Machine-learning estimates, not calculations

[ML-estimated HSE06 hybrid DFT] zircon-type HfSiO₄, Be–S complex (Beᵢ–S_O): association energy (positive = bound) for (S_O–Beᵢ)[6+] formed from S_O[4+] + Beᵢ[2+] = -2.12 eV
[ML-estimated HSE06 hybrid DFT] w-AlN, W–As complex (W_Al–As_N): association energy (positive = bound) for neutral pair from neutral constituents = 0.95 eV
[ML-predicted HSE06 hybrid DFT] rutile SnO2 [P42/mnm], In on Sn's site next to interstitial Be: association energy (positive = bound) for E_F at the VBM = 0.42 eV
[ML-predicted HSE06 hybrid DFT] diamond cubic Si [Fd3̄m, no. 227], K–Co complex (Kᵢ–Coᵢ): association energy (positive = bound) for (Coᵢ–Kᵢ)[+] formed from Coᵢ[0] + Kᵢ[+] = 0.12 eV
[ML-HSE06 hybrid DFT] 2H-WS₂, Cu–O complex (Cuᵢ–O_S): association energy (positive = bound) for E_F at the CBM = 0.19 eV
[ML-HSE06 hybrid DFT] zinc-blende InP, Co–Na complex (Coᵢ–Na_In): association energy (positive = bound) for (Na_In–Coᵢ)[−] formed from Na_In[2−] + Coᵢ[+] = 1.04 eV
[ML-predicted HSE06 hybrid DFT] monoclinic HfZrO₄ [Pc, no. 7], vacancy–As complex (v_Hf–As_Hf), ordered arrangement of the alloy atoms: association energy (positive = bound) for E_F at midgap = 1.34 eV
[ML-predicted HSE06 hybrid DFT] BN [F-43m], Fe on B's site next to Hf on B's site: association energy (positive = bound) for (Fe_B–Hf_B)[0] formed from Fe_B[−] + Hf_B[+] = 1.48 eV
[ML-HSE06 hybrid DFT] sinoite (Si₂N₂O), Ga–C complex (Ga_O–C_O): association energy (positive = bound) for (C_O–Ga_O)[3−] formed from C_O[2−] + Ga_O[−] = -0.41 eV
[estimated HSE06 hybrid DFT] rhombohedral LaAlO₃, vacancy–C complex (v_Al–C_O): association energy (positive = bound) for (C_O–v_Al)[+] formed from C_O[4+] + v_Al[3−] = 4.51 eV
[ML-estimated HSE06 hybrid DFT] baddeleyite-type HfO₂, vacancy–Li complex (v_O–Li_Hf): association energy (positive = bound) for (Li_Hf–v_O)[3−] formed from Li_Hf[3−] + v_O[0] = 0.22 eV
[ML-HSE06 hybrid DFT] diamond-cubic Ge, K–Te complex (Kᵢ–Te_Ge): association energy (positive = bound) for (Te_Ge–Kᵢ)[3+] formed from Te_Ge[2+] + Kᵢ[+] = -0.5 eV